Estimated by a model fitted to DFT

We ran estimated HSE06 on the Na_Hf-Hf_i pair in monoclinic HfO2 (space group P21/c) (remark: shallow levels aren't counted) and found that its ε(-2/-3) above the valence band maximum is 5.52 eV.